Values estimated by a neural network:

We ran ML-r2SCAN+rVV10 on the orthorhombic Si2N2O(010)/orthorhombic Ca2Ga2O5(010) interface (remark: this method failed a lab check) and found that its work per unit area to separate the interface into two free surfaces is 2.81 J/m².
We ran ML-r2SCAN with HSE06's shift on melt-quenched amorphous Ti15.3Ta12.5Bi4.2O68.1 (remark: a learned potential made the glass; this method failed a lab check) and found that its estimated Tauc bandgap E_g is 4.06 eV.
We ran ML-r2SCAN meta-GGA on intermetallic La2Al in Pnma, #62 and found that its shear modulus G is 18.4 GPa.
We ran ML-HSE06 hybrid DFT on amorphous Sc57Si43 oxide (remark: a learned potential made the glass) and found that its estimated bandgap with tail states is 5.51 eV.
We ran ML-r2SCAN meta-GGA on Ga3IrPd5Pt8 in P4bm and found that its plasma energy ħω_p is 4.03 eV.
We ran ML-r2SCAN+U on the (011) surface of calcium chromate in Cmcm, #63 and found that its ionisation energy is 7.61 eV.
We ran ML-r2SCAN with HSE06 band edges on Ba replacing K in KNaLaNbO5 in P4/nmm, #129 (defect formation energy minimized over growth conditions) (remark: further charges may be stable) and found that its defect formation energy with E_F halfway between the VBM and CBM is -1.20 eV.
When the (110) surface of GdMn4Ga8 in I4/mmm is calculated with ML-r2SCAN meta-GGA, the vacuum work function is 4.29 eV.